Estimates, from a fitted model

# ML-estimated index of refraction; ML-estimated thermal conductivity λ [W/(m K)]
Sr₃Al₂Ge₆Se₁₈ 2.58 0.56
K₂Zr₂HClO₅ 1.79 2.1
CdNi₂BH₉ 2.01 5.0
orthorhombic BaMnSiO₄ (Pnma, #62) 1.74 1.8
CsSeI3 2.64 0.34
CsSiHO₃ 1.56 1.2
K₄Si₃NF₁₃ 1.34 1.2
Si0.17Ge0.83 4.01 18
monoclinic SrMgAs₂O₇ (P2₁/c, #14) 1.69 2.1
AgY(WO₄)₂ 2.16 1.9
Cs₃CaBr₅ 1.65 0.60
Rb₂BeCl₄(H₂O)₂ 1.53 0.76
K2FeSe2O14H12 1.56 1.3
Cr₀.₀₀₉₈Mn₀.₉₇₀₂Fe₀.₀₁Sn₀.₉₇Sc₀.₀₄B₂O₆ 1.84 7.5
Li₂Gd₂Pb₂SeO₉ 2.05 1.1
Tb₂BaGa₂O₇ 1.97 2.6
Ba₀.₀₂Eu₀.₉₈O 2.10 2.4
HNiFeO₃ 2.25 6.4